Within ML-DFT-r2SCAN, PdZr on amorphous SiO2 (remark: a learned potential made the glass; this method failed a lab check) is found to have a metal gate effective work function of 3.9 eV.
Within ML-DFT-r2SCAN, an AgZr/a-HfO<sub>2</sub> stack (remark: a learned potential made the glass; this method failed a lab check) is found to have a metal gate effective work function of 3.6 eV.
Within ML-DFT-r2SCAN, a Rh<sub>3</sub>Mo/a-ZrO<sub>2</sub> stack (remark: a learned potential made the glass; this method failed a lab check) is found to have a metal gate effective work function of 4.5 eV.
a Nb<sub>3</sub>W/a-ZrO<sub>2</sub> stack was studied in ML-DFT-r2SCAN (remark: a learned potential made the glass; this method failed a lab check), where its metal gate effective work function equals 3.9 eV.
a Fe<sub>3</sub>V/a-ZrO<sub>2</sub> stack was studied in ML-DFT-r2SCAN (remark: a learned potential made the glass; this method failed a lab check), where its metal gate effective work function equals 4.2 eV.
Within ML-DFT-r2SCAN, Al3Zr on amorphous Al2O3 with 4.5 O/nm² between them (remark: a learned potential made the glass; this method failed a lab check) is found to have a metal gate effective work function of 3.7 eV.
Within ML-DFT-r2SCAN, a PdRu/a-SiO<sub>2</sub> stack (remark: a learned potential made the glass; this method failed a lab check) is found to have a metal gate effective work function of 4.5 eV.
a crystalline AuMo/a-HfO<sub>2</sub> stack was studied in ML-DFT-r2SCAN (remark: a learned potential made the glass; this method failed a lab check), where its metal gate effective work function equals 4.4 eV.
a largely disordered Pt<sub>3</sub>W/a-HfO<sub>2</sub> stack was studied in ML-DFT-r2SCAN (remark: a learned potential made the glass; this method failed a lab check), where its metal gate effective work function equals 4.8 eV.
crystalline Zr3FeN4 on amorphous Al2O3 with 7 O/nm² between them was studied in ML-DFT-r2SCAN (remark: a learned potential made the glass; this method failed a lab check), where its metal gate effective work function equals 5.1 eV.
a V<sub>3</sub>Si/a-HfSiO<sub>4</sub> stack was studied in ML-DFT-r2SCAN (remark: a learned potential made the glass; this method failed a lab check), where its metal gate effective work function equals 4.2 eV.
a Pb<sub>3</sub>Zn/a-ZrO<sub>2</sub> stack was studied in ML-DFT-r2SCAN (remark: a learned potential made the glass; this method failed a lab check), where its metal gate effective work function equals 4.1 eV.